monoclinic RbBiP$_{2}$O$_{7}$ (P2$_{1}$/c) / ML-r2SCAN+rVV10 / formation energy per atom -2.29 eV per atom
rhombohedral In$_{3}$GeTe$_{4}$ (R$\bar{3}$m) / ML-r2SCAN+rVV10 / formation energy per atom -0.26 eV per atom